Estimated by a model fitted to DFT

formula, theory, remark, result
Ti5Al2C3(0001)/HfIr3(110) stack, ML-estimated r2SCAN+rVV10, -, work per unit area to separate the interface into two free surfaces 5.98 J m-2
SrGa4(112)/GaSb(110) stack, ML-estimated r2SCAN+rVV10, this method failed a lab check: work of separation, work per unit area to separate the interface into two free surfaces 1.02 J m-2
PtSb(10-11)/ScPd3(100) stack, ML-estimated r2SCAN+rVV10, -, work per unit area to separate the interface into two free surfaces 3.03 J m-2
BaNbO3(111)/LaInO3(110) stack, ML-estimated r2SCAN+rVV10, this method failed a lab check: work of separation, work per unit area to separate the interface into two free surfaces 3.14 J m-2
I4/m Ta4N5(001) on P-62m Pd2Ge(10-10), ML-estimated r2SCAN+rVV10, -, work per unit area to separate the interface into two free surfaces 2.32 J m-2
Zr(0001) deposited on rutile-structured TiO2(101), ML-estimated r2SCAN+rVV10, this method failed a lab check: a work of adhesion's change between two substrates, reversible work per unit area to separate the interface into two free surfaces 2.91 J m-2
HfMo2(110)/RbDyO2(10-14) stack, ML-estimated r2SCAN+rVV10, this method failed a lab check: work of separation, work per unit area to separate the interface into two free surfaces 1.87 J m-2
AlB2(0001)/GaP(111)A stack, ML-estimated r2SCAN+rVV10, this method failed a lab check: work of separation, work per unit area to separate the interface into two free surfaces 1.63 J m-2
Pm-3n V3Si(110) on Pm-3m HfIr3(110), ML-estimated r2SCAN+rVV10, -, work per unit area to separate the interface into two free surfaces 7.07 J m-2
TiGe2(010)/MoSi2(101) stack, ML-estimated r2SCAN+rVV10, -, work per unit area to separate the interface into two free surfaces 2.58 J m-2
Au(111)/Fe2O3(0001) stack, ML-estimated r2SCAN+rVV10, this method failed a lab check: work of separation, work per unit area to separate the interface into two free surfaces 1.19 J m-2
SrAgP(10-12)/MgBe2N2(10-11) stack, ML-estimated r2SCAN+rVV10, -, work per unit area to separate the interface into two free surfaces 0.66 J m-2
Po(100)/Bi2O2Se(112) stack, ML-estimated r2SCAN+rVV10, this method failed a lab check: work of separation, work per unit area to separate the interface into two free surfaces 0.54 J m-2
Mg(0001) deposited on B-ended W2B(001), ML-estimated r2SCAN+rVV10, "this method has passed no lab check, and failed one on pairs that react", reversible work per unit area to separate the interface into two free surfaces 2.4 J m-2
NdHg(100)/Pd7Se4(100) stack, ML-estimated r2SCAN+rVV10, -, work per unit area to separate the interface into two free surfaces 3.65 J m-2
AuSn(10-10)/AgAlSe2(110) stack, ML-estimated r2SCAN+rVV10, this method failed a lab check: work of separation, work per unit area to separate the interface into two free surfaces 0.88 J m-2
Lu(0001)/V3Ge(111) stack, ML-estimated r2SCAN+rVV10, -, work per unit area to separate the interface into two free surfaces 3.68 J m-2
rhombohedral Ga2O3(0001)/XeF3(10-1) stack, ML-estimated r2SCAN+rVV10, -, work per unit area to separate the interface into two free surfaces 0.57 J m-2
PtSi(011)/ScGe(111) stack, ML-estimated r2SCAN+rVV10, -, work per unit area to separate the interface into two free surfaces 1.99 J m-2
Pm-3m MgAu(111) on P-3m1 CaMg2N2(0001), ML-estimated r2SCAN+rVV10, this method failed a lab check: work of separation, work per unit area to separate the interface into two free surfaces 1.18 J m-2
NiAl(110)/Na(100) stack, ML-estimated r2SCAN+rVV10, -, work per unit area to separate the interface into two free surfaces 1.24 J m-2
SrNb4O6(001)/BaZnO2(01-12) stack, ML-estimated r2SCAN+rVV10, this method failed a lab check: work of separation, work per unit area to separate the interface into two free surfaces 1.41 J m-2
Cu2CdGeS4(010)/Li3N(11-20) stack, ML-estimated r2SCAN+rVV10, -, work per unit area to separate the interface into two free surfaces 1.57 J m-2
Tc(0001)/V3Ge(110) stack, ML-estimated r2SCAN+rVV10, -, work per unit area to separate the interface into two free surfaces 5.42 J m-2
Ir2Si(001)/Co2MnGe(100) stack, ML-estimated r2SCAN+rVV10, -, work per unit area to separate the interface into two free surfaces 4.41 J m-2
PtIn2(111)/Al(110) stack, ML-estimated r2SCAN+rVV10, -, work per unit area to separate the interface into two free surfaces 1.87 J m-2
P63/mcm Hf5Ge3(10-10) on F-43m CdTe(110), ML-estimated r2SCAN+rVV10, this method failed a lab check: work of separation, work per unit area to separate the interface into two free surfaces 1.84 J m-2
Cu(111)/Ba2PCl(0001) stack, ML-estimated r2SCAN+rVV10, this method failed a lab check: work of separation, work per unit area to separate the interface into two free surfaces 0.62 J m-2
Nb3Pt(110)/Mo2GaC(0001) stack, ML-estimated r2SCAN+rVV10, -, work per unit area to separate the interface into two free surfaces 4.98 J m-2
Ni(111) deposited on Ti-ended Ti2SC(0001), ML-estimated r2SCAN+rVV10, "this method has passed no lab check, and failed one on pairs that react", reversible work per unit area to separate the interface into two free surfaces 5.15 J m-2
Pt3Si(110)/HfSi2(001) stack, ML-estimated r2SCAN+rVV10, -, work per unit area to separate the interface into two free surfaces 3.8 J m-2
TaO2(100)/Pd(110) stack, ML-estimated r2SCAN+rVV10, -, work per unit area to separate the interface into two free surfaces 2.2 J m-2